Machine-learning estimates, not calculations

| Crystal | Functional | Ideal work of separation (W_sep) [J/m²] |
|---|---|---|
| InAs (110) covered by YCrO₃ (001) | ML-predicted r²SCAN+rVV10 | 0.8 |
| P4/nmm CuMnAs(100) on I41md TaAs(001) | ML-predicted r²SCAN+rVV10 | 3.5 |